- Bi$_{2}$Se$_{2}$S in P6$_{3}$/mmc, no. 194, Se-on-Bi antisite (Se$_\text{Bi}$): ML-r²SCAN+rVV10 with HSE06 band edges (remark: further charges may be stable) trap level E$_{t}$ − E$_{v}$ (+1/0) 0.59 eV
- Sm2MgS4 in Fd-3m, S vacancy: ML-r²SCAN+rVV10 with HSE06 band edges (remark: further charges may be stable; 4f levels left out) trap level E$_{t}$ − E$_{v}$ (+1/0) 2.48 eV
- amorphous Ta$_{0.7}$La$_{0.3}$O$_{1.6}$N$_{0.4}$ gate dielectric on GaN: ML-r²SCAN with hybrid band edges (remark: a learned potential made the glass; this method failed a lab check) CBM of Ta$_{0.7}$La$_{0.3}$O$_{1.6}$N$_{0.4}$ relative to GaN 1.07 eV
- Ga$_{7}$YP$_{8}$ in Cm, no. 8, Eu substituting for Y (Eu$_\text{Y}$), growth conditions giving the lowest defect formation energy: ML-r²SCAN with HSE06 band edges (remark: further charges may be stable) formation energy ΔE$_{f}$ with the Fermi level at the center of the bandgap 0.40 eV
- MnZnSnF6 in C2/c: ML-HSE06 high-frequency relative permittivity 2.62
- Bi$_{2}$Nd$_{4}$O$_{9}$ in P1, no. 1: ML-r²SCANh ε(0) 15.3
- Ca3Ni6SiB2 in R-3m: ML-r2SCAN formation enthalpy -0.39 eV per atom
- CoZnAg$_{2}$S$_{3}$ in P1, no. 1, (10$\bar{1}$) face: ML-r²SCAN+rVV10 surface energy 0.60 J/m2
- SrCdTiTe4 in Ama2: ML-r²SCAN+rVV10 compression modulus 26.5 GPa
- GaCoTe in C2/m, no. 12: ML-r²SCAN+rVV10 formation enthalpy -0.11 eV per atom
- CsAgS3 in C2/c: ML-r²SCAN+rVV10 average lattice thermal conductivity κ$_{L}$ at 300 K without isotope scattering (Boltzmann transport equation, r2SCAN) 0.53 W/(m·K)
- a-Se$_{52}$P$_{27}$Ge$_{21}$: ML-r²SCAN+rVV10 (remark: a learned potential made the glass) mass density 3.85 g/cm³
- Al3AsS3 in Pmn21: ML-HSE06 predicted energy gap 2.69 eV
- ZnS in P6422, Mn on Zn's site: an ML model of the study of a defect (r²SCAN+rVV10, against HSE06's band edges) (remark: further charges may be stable) E$_{form}$ (mid-gap Fermi level, growth conditions favoring the defect) -0.02 eV
- Mo$_{2}$MnCaO$_{8}$ in I$\bar{4}$m2, no. 119: ML-r²SCAN+U, with HSE06's ε∞ ε(0) 11.5
- AlPSb (12.5% Sb)/Al$_{0.6875}$Ga$_{0.3125}$As$_{0.375}$P$_{0.625}$ heterostructure (substrate: GaP(001)): ML-HSE06+SOC (remark: this method failed a lab check) VBM of AlP$_{0.875}$Sb$_{0.125}$ relative to Al$_{0.6875}$Ga$_{0.3125}$As$_{0.375}$P$_{0.625}$ 0.13 eV
- In$_{2}$AsS$_{2}$ in C2/m, no. 12: ML-evGW0 predicted energy gap 1.33 eV
- W$_{3}$Sr$_{4}$S$_{7}$ in Fm$\bar{3}$m, no. 225: ML-r²SCAN+rVV10 G 28.5 GPa
- RuCr$_{3}$ in Pm$\bar{3}$n, no. 223: ML-r2SCAN compression modulus 140 GPa
- OsTl$_{2}$K$_{2}$O$_{6}$ in C2/m, no. 12, O vacancy defect (v$_\text{O}$), growth conditions giving the lowest defect formation energy: ML-r²SCAN with HSE06 band edges (remark: further charges may be stable) formation energy ΔE$_{f}$ with the Fermi level at the center of the bandgap 0.88 eV
- RhAlO$_{3}$ in R$\bar{3}$, no. 148: ML-r2SCAN compression modulus 258 GPa
- YIn$_{5}$B$_{6}$O$_{18}$ in P$\bar{3}$, no. 147, neutral O vacancy defect (v$_\text{O}$), O-rich regime: ML-r2SCAN E$_{form}$ 5.66 eV
- amorphous SiO$_{2}$/HfO$_{2}$ with a mixed-oxide dipole layer (75% Po, 25% Nd): ML-r2SCAN (remark: a learned potential made the glass; this method failed a lab check; the HfO2 is largely crystalline) threshold voltage shift ΔV$_{th}$ -0.797 V
- ZnPS in P2$_{1}$/c, no. 14, (100) face, from the bulk band edges: ML-HSE06 ionization potential 5.56 eV
- Pt$_{24}$Fe$_{7}$ in Pm$\bar{3}$m, no. 221, (211) face: ML-r2SCAN surface energy 2.08 J/m2
- InAlY$_{6}$S$_{12}$ in P2$_{1}$/m, no. 11, (30$\bar{1}$) face, from the bulk band edges: ML-r2SCAN ionization potential 6.42 eV
- a-Si$_{0.61}$La$_{0.32}$Y$_{0.07}$O$_{1.38}$N$_{0.28}$: an ML model of a learned potential mass density 4.14 g/cm³
- Ca$_{2}$SeS in Pmmn, no. 59, (110) face: ML-r²SCAN+rVV10 ionization potential 5.08 eV
- β-(In$_{0.125}$Ga$_{0.875}$)$_{2}$O$_{3}$/β-(Al$_{0.375}$Ga$_{0.625}$)$_{2}$O$_{3}$ heterostructure (substrate: β-Al$_{1.25}$Ga$_{0.75}$O$_{3}$(001)): an ML model of a dielectric-dependent hybrid+SOC (remark: this method failed a lab check) CBM of β-Al$_{0.75}$Ga$_{1.25}$O$_{3}$ relative to β-In$_{0.25}$Ga$_{1.75}$O$_{3}$ 0.97 eV
- cubic ZnS (110) grown on tetragonal ZnSiAs$_{2}$ (110): ML-r²SCAN+rVV10 with HSE06 band edges VBM of ZnS relative to ZnSiAs$_{2}$ -1.52 eV
- V$_{4}$La$_{6}$BaSeO$_{21}$ in P$\bar{1}$, no. 2, (10$\bar{1}$) face: ML-r2SCAN ionization potential 5.52 eV
- Ba2WO5 in I4cm, (310) surface: ML-r2SCAN surface energy 0.56 J/m2